| Compound | Symmetry | System | Theory | Tensile surface stress averaged over directions [N/m] |
|---|---|---|---|---|
| Al₂GeO₅ (100) surface | Cmc2₁ | - | ML-r2SCAN | 2.57 |
| Ba2FeCrO5 | Ima2 | (110) surface | ML-r2SCAN+U | 0.18 |
| Ba₂Pb₂EuMn₃O₈ (101) surface | P4/mmm | - | ML-r2SCAN | 0.93 |
| TaZnNi6Ir3 | Pmmm | (001) surface | ML-r2SCAN | 1.95 |